Neural-network predictions for possibly hypothetical materials (not simulated directly)

When nickel(II) pyrovanadate(100) surface (space group #12) is calculated with ML-r²SCAN+U, the surface energy σ is 0.74 J/m^2.
We ran ML-r²SCAN+rVV10 on C$_8$H$_{15}$N$_5$O$_8$(010) surface (space group #2) and found that its ionization potential (IP) is 6.14 eV.
When a stack with a mixed oxide of gadolinium (50%) and gallium (50%) between amorphous SiO$_2$ and amorphous HfO$_2$ is calculated with ML-r²SCAN (remark: a learned potential made the glass; this method failed a lab check; the HfO2 is largely crystalline), the change in threshold voltage is -0.210 V.
When Y$_4$Sn$_3$BiTeSe$_{23}$ (space group #123) is calculated with ML-r²SCAN+rVV10, the formation energy is -0.79 eV/atom.
We ran ML-r²SCAN on Ta3Co4P4 (space group Immm) and found that its intraband plasma frequency is 2.73 eV.
We ran ML-r²SCAN on Ca$_9$Mg$_6$In$_4$Au$_{27}$(110) surface (space group #8) and found that its surface energy σ is 0.82 J/m^2.
We ran ML-r²SCAN+rVV10 on Sr$_2$Nb$_3$OsO$_{16}$(100) surface (space group #12) and found that its surface energy σ is 0.55 J/m^2.
When sodium in aluminum at 550 K is calculated with ML-r²SCAN, the grain boundary segregation free energy is -0.81 eV.
When ScPt$_2$O$_6$ (space group #136) is calculated with ML-r²SCAN, the incompressibility is 232 GPa.
When the NiSi$_2$(111)/SnSe monolayer contact is calculated with ML-r²SCAN+rVV10, the ideal work of separation (unrelaxed) is 0.98 J/m^2.
When BaVWO$_6$(11$\bar{2}$) surface (space group #5) is calculated with ML-r²SCAN+rVV10, the ionization potential (IP) is 4.71 eV.
We ran ML-r²SCAN with hybrid band edges on the a-Tm$_{0.8}$Nd$_{0.2}$O$_{1.5}$–4H-SiC interface (remark: a learned potential made the glass; this method failed a lab check; 4f levels left out) and found that its CBO (Tm$_{0.8}$Nd$_{0.2}$O$_{1.5}$ relative to 4H-SiC) is -0.06 eV.
We ran ML-r²SCAN+rVV10 on PaTe$_2$I$_2$ (space group #12) and found that its electron band mass is 3.0 m_0.
We ran ML-HSE on a N monovacancy (VN) in Sr$_5$Ga$_2$ReP$_2$N$_{11}$ (space group #15) (remark: further charges may be stable) and found that its (0/-) thermodynamic transition level above the valence band edge is 2.42 eV.
We ran ML-r²SCAN on ordered YGa$_{1.5}$Al$_{0.5}$(10$\bar{1}$1) surface (space group #166) and found that its vacuum work function is 3.29 eV.
We ran ML-r²SCAN on a neutral Mn monovacancy (VMn) in MnMo$_2$ (space group #8) (Mn-rich) and found that its energy of formation is 2.12 eV.